{"compound": "ScAlN2 (110) [wurtzite (10-10)] on InGaZnO4 (11-20)", "method": "ML-r²SCAN+rVV10 with HSE06 band edges", "VBM of ScAlN2 relative to InGaZnO4 [eV]": 1.3}
{"compound": "Mo3Ni3C (molybdenum nickel carbide)", "space_group": "No. 187", "system": "Ni–Mo exchange defect, charge: 0", "method": "ML-r2SCAN meta-GGA", "total energy change on exchanging the positions of two nearby atoms [eV]": 1.4}
{"compound": "SnHgBr6", "space_group": "Fm-3m", "method": "ML-r2SCAN meta-GGA", "effective mass of holes [m_e]": 1.5}
{"compound": "Rb2In2Sb12Os3Br24", "space_group": "Pmm2", "system": "at 300 K", "method": "ML-r²SCAN+rVV10", "κL (isotopically pure) [W/m-K]": 0.32}
{"compound": "HfCo2 intermetallic", "space_group": "No. 227", "system": "(111) slab", "method": "ML-r2SCAN meta-GGA", "E_vac − EF [eV]": 3.9}
{"compound": "Ba10(PO4)6S", "space_group": "P-3", "method": "ML-HSE06 hybrid DFT", "estimated bandgap energy [eV]": 4.5}
{"compound": "NdZn (111) on AlGaN2 (010) [wurtzite (10-10)]", "method": "ML-r²SCAN+rVV10 with HSE06 band edges", "remark": "this method failed a lab check; 4f levels left out", "n-SBH [eV]": 2.0}
{"compound": "RbKAs2S4", "space_group": "No. 5", "method": "ML-r²SCAN+rVV10", "estimated bandgap energy [eV]": 2.0}
{"compound": "HfAlOxNy glass (Hf:Al = 86:14, O:N = 50:50)", "method": "ML-r2SCAN meta-GGA", "remark": "a learned potential made the glass", "zero-frequency dielectric constant": 23}
{"compound": "CuPt", "space_group": "P4/mmm", "method": "ML-r2SCAN meta-GGA", "direction-averaged coefficient of linear thermal expansion (CLTE) at 300 K [ppm/K]": 12}
{"compound": "Cs4ICl3", "space_group": "No. 65", "method": "ML-r²SCAN+rVV10", "effective mass of holes [m_e]": 4}
{"compound": "PbHfO3/SrTi0.5Hf0.5O3 heterojunction grown on Ba0.5Pb0.5SnO3(001)", "method": "an ML model of a dielectric-dependent hybrid + spin-orbit coupling", "remark": "this method failed a lab check", "CBM of SrHf0.5Ti0.5O3 relative to PbHfO3 [eV]": 0.2}
{"compound": "Na2TaNbO4 (sodium tantalum niobium oxide)", "space_group": "No. 164", "system": "temperature: 300", "method": "ML-r2SCAN meta-GGA", "directionally averaged lattice thermal conductivity κl at 300 K for a monoisotopic composition (Peierls–Boltzmann equation, r2SCAN) [W/m-K]": 34}
{"compound": "CrTiSe3", "space_group": "R-3", "method": "ML-r2SCAN meta-GGA", "bare plasma frequency ωpl [eV]": 0.7}
{"compound": "MnTe (0001) with an InGaO3 (0001) overlayer", "method": "ML-r²SCAN+rVV10", "remark": "this method failed a lab check", "work of separation [J/m²]": 0.7}
{"compound": "CoRh2", "space_group": "P21/c", "system": "(100) surface", "method": "ML-r2SCAN meta-GGA", "E_vac − EF [eV]": 4.7}
{"compound": "AlAs/Al0.9375Ga0.0625As0.5P0.5 heterojunction grown on AlAs(001)", "method": "ML-HSE06 + spin-orbit coupling", "remark": "this method failed a lab check", "VBM of AlAs relative to Al0.9375Ga0.0625As0.5P0.5 [eV]": 0.1}
{"compound": "Zn in Ag at 750 K", "method": "ML-r2SCAN meta-GGA", "free energy of solute segregation to grain boundaries [eV]": -0.1}
{"compound": "LaCrWO6", "space_group": "Pna21", "method": "ML-r²SCAN+U", "me* [m_e]": 2.1}
{"compound": "SrCa6Ni4Ge2Rh2", "space_group": "No. 156", "method": "ML-r2SCAN meta-GGA", "formation energy [eV per atom]": -0.4}
{"compound": "Tm2TiO5 (thulium titanium oxide)", "space_group": "No. 63", "method": "ML-r2SCAN meta-GGA", "formation energy [eV per atom]": -3.7}
{"compound": "Pt0.76Si0.16B0.08 glass", "method": "ML-r2SCAN meta-GGA", "remark": "a learned potential made the glass", "formation energy per atom [eV per atom]": -0.4}
{"compound": "Sc3CdTe2 (scandium cadmium telluride)", "space_group": "No. 71", "method": "ML-r²SCAN+rVV10, from the Fermi surface", "⟨ωp⟩ [eV]": 2.9}
{"compound": "CuGaAlF7 (copper gallium aluminum fluoride)", "space_group": "No. 2", "method": "ML-r2SCAN meta-GGA", "me* [m_e]": 0.6}
{"compound": "HfAlSiOxNy glass (Hf:Al:Si = 51:28:21, O:N = 48:52)", "method": "ML-r²SCAN+rVV10", "remark": "a learned potential made the glass", "formation energy per atom [eV per atom]": -2.4}
{"compound": "amorphous In60Sn23Co17 oxide", "method": "ML-r²SCAN+rVV10", "remark": "a learned potential made the glass", "density [g/cc]": 6.7}
{"compound": "InGaN2 (010) [wurtzite (10-10)] with a Nb3Te4 (11-20) overlayer", "method": "ML-r²SCAN+rVV10", "remark": "this method failed a lab check", "work of separation [J/m²]": 1.3}
{"compound": "Ir2W3O12 (iridium tungsten oxide)", "space_group": "No. 198", "method": "ML-r²SCAN+U", "bulk modulus [GPa]": 68}
{"compound": "FePd15Ga4", "space_group": "P4/mmm", "method": "ML-r2SCAN meta-GGA", "estimated bandgap energy [eV]": 0.0}
{"compound": "Ac2Al9 intermetallic", "space_group": "No. 63", "method": "ML-r2SCAN meta-GGA", "estimated bandgap energy [eV]": 0.0}
{"compound": "Ag2CdSnTe3Se(111)", "space_group": "No. 131", "method": "an ML model of the study of adsorption in HSE06 (starting from r²SCAN+rVV10's structures)", "O adsorption energy (HSE06) [eV]": 1.8}
{"compound": "Mo3Pt/a-SiO2 gate stack", "method": "ML-r2SCAN meta-GGA", "remark": "a learned potential made the glass", "work of separation W_sep without relaxation [J/m²]": 1.3}